Surrogate-model predictions

Task: estimate the estimated HSE06 result for a substitutional cadmium impurity at the aluminum site next to a hydrogen interstitial in wurtzite aluminum nitride in P6₃mc, no. 186.
Answer: pair binding energy (positive if bound) for neutral pair from neutral constituents 4.38 eV